Machine-learning estimates (not calculations):

ML-r2SCAN+rVV10 with HSE06 band edges run on Pm-3m NdCd(110) contact on P63mc CdBr2(0001) [4H polytype] (remark: this method failed a lab check; 4f levels left out) finished: electron injection barrier = 0.11 eV
ML-HSE06 hybrid DFT run on trigonal Zn2Ca4Sb2Te3 in P-3m1 finished: estimated energy band gap = 0.78 eV
ML-HSE06+SOC run on InAs0.125P0.875/Zn0.4375Mg0.5625S heterostructure on a (110) ZnS0.1875Se0.8125 substrate (remark: this method failed a lab check) finished: valence band offset Ev(first layer) − Ev(second layer) = 1.99 eV
ML-r2SCAN meta-GGA run on trigonal AgCsGeF6 in P312 finished: electron band mass = 0.64 m0
ML-r2SCAN meta-GGA run on non-crystalline Mg0.43Si0.32Ta0.17Al0.08O0.81N0.54 (remark: a learned potential made the glass) finished: estimated band gap Eg including band-tail states = 2.92 eV
ML-r2SCAN with HSE06 band edges run on tetragonal HgNa2O2 in I4/mmm, carbon-for-oxygen substitution, at the defect's most favorable μ limit (remark: further charges may be stable) finished: formation energy with the Fermi level at midgap = 6.52 eV
ML-HSE06 hybrid DFT run on rhombohedral Rh2BaO4 in R-3m finished: formation energy per atom = -1.41 eV per atom
ML-r2SCAN meta-GGA run on Ti3Au/Ge(100) finished: interface energy E_int = 0.05 J m⁻²
ML-HSE06 hybrid DFT run on orthorhombic CrLa2O6 in P212121, (010) facet, from the bulk band edges finished: VBM depth below vacuum = 7.31 eV
ML-r2SCAN+rVV10 run on orthorhombic TaBeCs2S4 in Fddd finished: hole eff. mass = 7.2 m0
ML-HSE06 hybrid DFT run on RbB3O5 in Pna21, (100) surface, from the bulk band edges finished: VBM depth below vacuum = 7.90 eV
an ML model of a learned potential run on non-crystalline Se63Ge23As14 finished: ρ = 4.03 g/cm^3
ML-r2SCAN meta-GGA run on rhombohedral AgNbK5H3F8 in R-3 finished: hole eff. mass = 23.4 m0
an ML model of a dielectric-dependent hybrid+SOC run on NaSbO3/La0.5Bi0.5Al0.5Ga0.5O3 heterostructure on a (001) AgSbO3 substrate (remark: this method failed a lab check) finished: valence band offset Ev(first layer) − Ev(second layer) = -1.23 eV
ML-r2SCAN meta-GGA run on tetragonal Co4Si2NiPt in P4mm, (112) facet finished: work function Φ = 4.85 eV
ML-r2SCAN+U, with HSE06's ε∞ run on orthorhombic AlLa3O6 in Cmc21 finished: total (electronic + ionic) dielectric constant = 17.1
ML-r2SCAN with HSE06 band edges run on CoSn2/Si(110) (remark: this method failed a lab check) finished: electron injection barrier = 0.59 eV
ML-r2SCAN meta-GGA run on orthorhombic GaCa3N3 in Amm2, (122) facet, from the bulk band edges finished: VBM depth below vacuum = 3.08 eV
ML-r2SCAN+rVV10 with HSE06 band edges run on R-3m Sb2Te2Se(0001) grown on P21/m TiS3(101) finished: valence band offset Ev(film) − Ev(substrate) = 0.67 eV
ML-r2SCAN+rVV10 run on rhombohedral ZnSrF4 in R3 finished: total (electronic + ionic) dielectric constant = 10.5
ML-r2SCAN meta-GGA run on rhombohedral Ga7Ag2Sr3 in R-3m, neutral gallium-site vacancy, gallium-rich environment finished: E_form = 0.71 eV
ML-HSEsol run on monoclinic PtGeSeS2 in C2/m (remark: without LO-TO splitting) finished: highest optical phonon frequency at Γ = 421 1/cm
ML-r2SCAN+rVV10 run on rhombohedral Bi2As2S3 in R-3m finished: B0 = 38.1 GPa
ML-RPBE run on orthorhombic AlMoSi in Fdd2, (111) facet finished: ΔE_O (RPBE) = -1.10 eV